However they are worded, all statements below give machine-learned estimates of the named method's results, not calculations or measurements. Some random noise has been added.

Using estimated r2SCAN, we find that the segregation energy for the Co_i defect at the interface of SiGe(001) with an overlayer of NbSi2 (remark: an idealized interface) is -3.5 eV.
Going by estimated HSE06, the pair binding strength (energy by which the neutral pair lies below its separate neutral constituents) for a pair of adjacent defects in germanium comprising an interstitial W atom and B on a host lattice site should be 0.90 eV.
Question: For the Au2Ga (relaxed from COD 1510410)/Si(110) heterointerface hosting the Co interstitial (remark: an idealized interface), what is the interfacial dopant segregation energy in estimated r2SCAN? Answer: -0.78 eV.
System: interstitial Na at the Os/Si(111) interface (remark: an idealized interface); functional: estimated r2SCAN; interfacial segregation energy: -0.74 eV.
For an extra Sc atom between lattice sites paired with a single Na interstitial at nearest-neighbour distance in wurtzite AlN (remark: all defects neutral), the defect-pair binding energy expected from estimated HSE06 is 1.4 eV.
